Rough figures, taken from calculations and perturbed at random

{"compound": "zinc-blende aluminium arsenide", "space_group": "F-43m", "system": "carbon substituting for arsenic next to hydrogen in an interstitial position (C_As–H_i)", "method": "approximate DFT-HSE06", "pairing energy for neutral defects (positive if bound) [eV]": 2.48}
{"compound": "elemental silicon-I", "system": "carbon in an interstitial position next to nitrogen in an interstitial position (C_i–N_i)", "method": "approximate DFT-HSE06", "(0/-) CTL above the VBM [eV]": 0.86}
{"compound": "4H-carborundum", "system": "arsenic substituting for silicon next to a carbon interstitial (As_Si–C_i)", "method": "approximate DFT-HSE06", "(2+/+) CTL above the VBM [eV]": 1.05}
{"compound": "monoclinic gallia", "system": "sulfur substituting for oxygen next to silicon substituting for gallium (SO–SiGa)", "method": "approximate DFT-HSE06", "(3+/+) CTL above the VBM [eV]": 1.61}
{"compound": "w-aluminium nitride", "system": "oxygen substituting for nitrogen next to zinc substituting for aluminum (ON–ZnAl)", "method": "approximate DFT-HSE06", "remark": "at or just beyond a band edge in HSE06", "(0/2-) CTL above the VBM [eV]": 5.24}
{"compound": "ordered Hf0.5Zr0.5O2", "space_group": "Pc", "system": "lanthanum substituting for zirconium next to hydrogen in an interstitial position (La_Zr–H_i), ordered arrangement of the alloy atoms", "method": "approximate DFT-HSE06", "(+/0) CTL above the VBM [eV]": 0.67}
{"compound": "monoclinic zirconium oxide", "system": "carbon substituting for oxygen next to an oxygen-site vacancy (CO–VO)", "method": "approximate DFT-HSE06", "remark": "C_O–v_O(+6) may not be converged", "(6+/0) CTL above the VBM [eV]": 2.29}
{"compound": "bixbyite In2O3", "space_group": "Ia-3", "system": "Ga on In's site next to Ti on In's site", "method": "approximate DFT-HSE06", "pairing energy for Ga_In⁰ + Ti_In⁺ -> (Ga_In–Ti_In)⁺ (positive if bound) [eV]": -0.35}
{"compound": "cubic yttrium(III) oxide", "space_group": "Ia-3", "system": "hafnium substituting for yttrium next to an oxygen-site vacancy (HfY–VO)", "method": "approximate DFT-HSE06", "pairing energy for Fermi level in the middle of the gap (positive if bound) [eV]": -0.08}
{"compound": "β-trisilicon tetranitride", "system": "aluminum substituting for silicon next to magnesium substituting for silicon (AlSi–MgSi)", "method": "approximate DFT-HSE06", "(-/2-) CTL above the VBM [eV]": 1.25}
{"compound": "BeO", "space_group": "P63mc", "system": "Zr migration by the interstitial mechanism, wurtzite, charge +4", "method": "approximate DFT-r2SCAN", "remark": "In r2SCAN a form with the displaced host atom further from the guest, or the host further rearranged, lies up to 0.1 eV below the lowest compact form", "3D migration energy barrier Em [eV]": 1.73}
{"compound": "wurtzite gallium mononitride", "space_group": "P6_3mc", "system": "cadmium substituting for gallium next to fluorine substituting for nitrogen (CdGa–FN)", "method": "approximate DFT-HSE06", "(+/-) CTL below the CBM [eV]": 0}
{"compound": "zircon-type hafnium(IV) silicate", "system": "nitrogen substituting for oxygen next to an oxygen-site vacancy (NO–VO)", "method": "approximate DFT-HSE06", "remark": "the host may rearrange around N_O–v_O(+6); N_O–v_O(+6) may not be converged", "(6+/3+) CTL above the VBM [eV]": 0.91}
{"compound": "rock-salt magnesium monoxide", "system": "migration of the carbon interstitial, 4+ charge state", "method": "approximate DFT-r2SCAN", "3D migration energy barrier Em [eV]": 2.38}
{"compound": "germanium-I", "system": "carbon substitutional next to a vacancy (CGe–VGe)", "method": "approximate DFT-HSE06", "(2-/3-) CTL below the CBM [eV]": 0.27}
{"compound": "zinc-blende gallium(III) antimonide", "space_group": "F-43m", "system": "antimony-site vacancy next to hydrogen in an interstitial position (V_Sb–H_i)", "method": "approximate DFT-HSE06", "remark": "v_Sb–H_i(-1) can rearrange into a lower defect; v_Sb–H_i(-3) can rearrange into a lower defect; v_Sb–H_i can rearrange into a lower defect; at or just beyond a band edge in HSE06", "(-/3-) CTL above the VBM [eV]": 1.41}
{"compound": "zircon-type ZrSiO4", "system": "migration of the calcium interstitial, 2+ charge state", "method": "approximate DFT-r2SCAN", "[0 0 1] migration barrier [eV]": 0.06}
{"compound": "alpha-aluminium oxide", "system": "gallium substituting for aluminum next to an oxygen-site vacancy (GaAl–VO)", "method": "approximate DFT-HSE06", "(0/-) CTL above the VBM [eV]": 6.83}
{"compound": "bcc wolfram", "system": "tungsten-vacancy-assisted migration of tungsten-site nickel", "method": "approximate DFT-r2SCAN", "3D migration energy barrier Em [eV]": 1.43}
{"compound": "α-quartz silicon(IV) oxide", "system": "migration of the argon interstitial, neutral charge state", "method": "approximate DFT-HSE06", "[0 0 1] migration barrier [eV]": 0.04}
{"compound": "orthorhombic yttrium(III) fluoride", "system": "migration of the platinum interstitial, 2+ charge state", "method": "approximate DFT-r2SCAN", "[0 1 0] migration barrier [eV]": 1.63}
{"compound": "bixbyite scandium(III) oxide", "system": "scandium-vacancy-assisted migration of scandium-site lanthanum, 3- charge state", "method": "approximate DFT-r2SCAN", "3D migration energy barrier Em [eV]": 2.32}
{"compound": "zinc-blende gallium monophosphide", "space_group": "F-43m", "system": "magnesium substituting for gallium next to a gallium-site vacancy (MgGa–VGa)", "method": "approximate DFT-HSE06", "remark": "Mg_Ga–v_Ga(-1) can rearrange into a lower defect; Mg_Ga–v_Ga can rearrange into a lower defect", "(-/2-) CTL above the VBM [eV]": 0.85}
{"compound": "zinc-blende indium monophosphide", "space_group": "F-43m", "system": "indium-site vacancy next to a phosphorus-site vacancy (VIn–VP)", "method": "approximate DFT-HSE06", "(+/0) CTL above the VBM [eV]": 0.22}